formula  functional  remark  electron barrier [eV]
TmIn3 (111) on ScN (100)  ML-r²SCAN+rVV10 with HSE06 band edges  this method failed a lab check; 4f levels left out  -0.12